* Ca3SrS4 (space group R-3m): ML-DD-r2SCANH with spin-orbit coupling estimated energy band gap 4.2 eV
* Al1 F5 Rh1 (space group No. 71): ML-DFT-HSE06 estimated energy band gap 3.0 eV
* B1 Bi8 O24 Sb7 (space group No. 148): ML-DFT-HSE06 estimated energy band gap 3.3 eV
* Ga2 Mn1 S3 Se1 (space group No. 1): ML-DFT-HSE06 estimated energy band gap 3.3 eV